Surrogate-model predictions

4H-SiC, diffusion of the N_{C}-Vac_{C} complex, -3 charge state; ML-predicted r2SCAN; migration barrier 3.96 eV